## trigonal MgO2H2(0001) on a cubic indium phosphide (110) substrate
ML-r2SCAN+rVV10 results
shortest film–substrate distance: 2.50 Å

## P63/mmc Zr(10-11) on P63/mmc Ru(0001)
ML-r2SCAN+rVV10 results
shortest film–substrate distance: 2.54 Å

## hexagonal CaIn2P2(10-10) on a monoclinic Ba3P14(010) substrate
ML-r2SCAN+rVV10 results
shortest film–substrate distance: 2.54 Å

## cubic scandium antimonide (100) on a chalcopyrite copper indium telluride (001) substrate, coincidence cell 2
ML-r2SCAN+rVV10 results
shortest film–substrate distance: 2.71 Å

## P-62m TaN(11-20) on F-43m BeS(110)
ML-r2SCAN+rVV10 results
shortest film–substrate distance: 1.66 Å

## cubic rubidium selenide (110) on an α-Al(111) substrate
ML-r2SCAN+rVV10 results
shortest film–substrate distance: 2.53 Å

## NaCl-type neodymium monosulfide (100) on a proustite silver thioarsenite (11-20) substrate
ML-r2SCAN+rVV10 results
shortest film–substrate distance: 2.67 Å

## tetragonal pentatungsten trisilicide (110) on a rhombohedral RbYS2(0001) substrate, coincidence cell 2
ML-r2SCAN+rVV10 results
shortest film–substrate distance: 3.51 Å